Machine-learning estimates, not calculations

At the estimated HSE06 level, the Sc_Hf-Ni_i pair in monoclinic HfO2 shows a binding energy in the neutral charge state of 3.34 eV.
According to estimated r2SCAN, substitutional Mn on the C sublattice diffusing with a C vacancy [+1] in SiC (4H) has a hopping barrier for long-range diffusion of 5.43 eV.
According to ML-HSE06, tungsten in place of one aluminum atom beside a scandium atom occupying an aluminum site in α-Al2O3 (remark: shallow levels aren't counted) has a ε(+1/0) − E_V of 5.12 eV.
At the ML-predicted HSE06 level, Sr on Zr's site next to interstitial vanadium (V, which isn't a vacancy) in monoclinic ZrO2 (P21/c) (remark: shallow levels aren't counted) shows a charge-state transition level (0/1−) referenced to the VBM of 3.64 eV.
According to surrogate HSE06, Si on O's site next to interstitial Cr in hexagonal La2O3 (P-3m1) has a binding energy associated with Si_O(+4) + Cr_i(+2) → Si_O–Cr_i(+6) of -0.41 eV.
According to estimated HSE06, substitutional C on the O site as a nearest neighbour of a vacancy on the Si sublattice in α-quartz SiO2 has a binding energy (positive if they attract) (Fermi level at the conduction band's bottom) of -3.27 eV.
According to surrogate HSE06, the Co_i-Ni_i complex in diamond cubic Si (Fd-3m) has a binding energy (positive if they attract) (Fermi level at mid-gap) of 0.11 eV.
At the ML-predicted HSE06 level, Au on C's site next to interstitial Li in diamond (C) (remark: shallow levels aren't counted) shows a ε(+1/0) − E_V of 0.85 eV.
At the ML-estimated HSE06 level, mobile interstitial Lu carrying total charge +1 in HfZrO4 (ordered ferroelectric) shows a migration barrier of 1.95 eV.